Formula & Symmetry & Functional & Remark & Result \\
\hline
Ti$_{6}$ZnInN$_{8}$ & C2/m, No. 12 & ML-r2SCAN & - & predicted bandgap 0.0 eV \\
a-Ta$_{0.7}$La$_{0.3}$O$_{2.2}$ deposited on 1L-MoSe$_{2}$ & - & ML-r2SCAN with hybrid band edges & a learned potential made the glass; this method failed a lab check & electron tunneling barrier 1.5 eV \\
amorphous Ge-Al-La-O-N (cation ratio Ge:Al:La = 42:32:26, N/(N+O) = 0.39) & - & ML-HSE06 & a learned potential made the glass & predicted band gap including tail states 3.8 eV \\
CsEuFe$_{4}$P$_{4}$(001) slab & P4/mmm, No. 123 & ML-BEEF-vdW, on RPBE's structures & - & ΔE$_{ads}$ of O* (DFT, BEEF-vdW) -0.2 eV \\